Surrogate-model predictions

Crystal; Functional; Remark; Work of separation [J/m²]
Nb(110) covered by NiAl(110); ML-r2SCAN+rVV10; -; 3.93
Pbcn W2C(101) on P-3m1 HfS2(0001); ML-r2SCAN+rVV10; this method failed a lab check: work of separation; 1.73